# Output of a DFT surrogate for possibly hypothetical materials

At the ML-r2SCAN+rVV10 with HSE06 band edges level, the Ni(001)–ZnF₂(110) interface shows an n-type SBH of 1.71 eV.
At the ML-r2SCAN+rVV10 level, melt-quenched amorphous strontium-antimony-sulfur (39 at.% Sr, 8 at.% Sb and 53 at.% S) (remark: a learned potential made the glass) shows a modulus of elasticity of 36.6 GPa.